Surrogate-model predictions

ML-predicted HSE06 predicts that substitutional Ge on the Si sublattice beside substitutional Ge on the C sublattice in 4H-SiC (remark: shallow levels aren't counted) has a thermodynamic +1/0 level above the valence band of 0.37 eV.
ML-estimated HSE06 predicts that a nearest-neighbor pair of interstitial Fe and Ti in place of one Hf atom in ferroelectric orthorhombic HfO2 has a binding energy with the Fermi level at the conduction band's bottom of -0.05 eV.
ML-HSE06 predicts that the Ca_Zr-Hf_Zr pair in m-ZrO2 (remark: shallow levels aren't counted) has a transition level above valence band (0/-2) of 1.26 eV.
ML-estimated HSE06 gives a single F interstitial immediately neighbouring substitutional Ti on the Ga site in α-GaN a binding energy (Fermi level at the valence band's top) of -0.01 eV.
ML-predicted HSE06 gives a vacancy left by a missing N atom and Sn occupying one Al site on neighbouring sites in wurtzite AlN (remark: shallow levels aren't counted) a thermodynamic -2/-3 level above the valence band of 5.38 eV.
ML-HSE06 gives substitutional In on the Mo site and the N-on-S substitution on neighbouring sites in 2H-MoS2 (P63/mmc) (remark: shallow levels aren't counted) a -2/-3 level, VBM-referenced of 1.15 eV.
surrogate HSE06 gives a vacancy on the Si sublattice directly beside the Cr interstitial in α-quartz SiO2 (remark: shallow levels aren't counted) a transition level above valence band (-2/-3) of 7.17 eV.
surrogate HSE06 gives a complex of Hf substituting for In and a W_In substitution in bixbyite In2O3 a defect-pair binding energy for Hf_In(+1) + W_In(+3) + e⁻ → Hf_In–W_In(+3) of -0.53 eV.
ML-estimated HSE06 gives a single Cu atom replacing Zr immediately neighbouring Si on the Zr sublattice in HfZrO4 (Pc) (an ordered alloy) a stabilization energy of the pair in Cu_Zr(-1) + Si_Zr(+1) → Cu_Zr–Si_Zr(0) of 1.01 eV.
ML-predicted r2SCAN predicts that the +3 state of Cr on interstitial sites in BN (P63/mmc) (hexagonal) has a diffusion barrier of 0.9 eV.
ML-predicted HSE06 predicts that a nearest-neighbor pair of nitrogen in place of one oxygen atom and lanthanum on the germanium site in α-quartz GeO2 (P3121) has a reaction energy gain for La_Ge(-1) + N_O(0) → La_Ge–N_O(-1) of 0.03 eV.
ML-predicted HSE06 gives a nearest-neighbor pair of substitutional Y on the Si sublattice and Sn on the Si site in diamond cubic Si (Fd-3m) a binding energy of the pair in charge state +1 of 0.4 eV.
ML-HSE06 gives substitutional Ca on the Sn site adjacent to Zn at a site normally held by Sn in rutile SnO2 (remark: shallow levels aren't counted) a transition level above valence band (+1/0) of 0.35 eV.
ML-predicted HSE06 gives a complex of a vacancy on the oxygen site and interstitial copper in periclase (MgO) a binding energy (positive if they attract) (v_O(0) + Cu_i(0) → v_O–Cu_i(0)) of 1.78 eV.
estimated HSE06 gives a complex of substitutional Al on the Ga sublattice and an extra, interstitial Cr atom in β-Ga2O3 a binding energy when E_F lies at the host's own trapped hole's level of 0 eV.
ML-HSE06 predicts that the nearest-neighbour pair of the Nb-on-Al substitution and Cu at an interstitial site in α-Al2O3 has a binding energy (positive if they attract) (Nb_Al(-2) + Cu_i(-1) → Nb_Al–Cu_i(-3)) of 1.13 eV.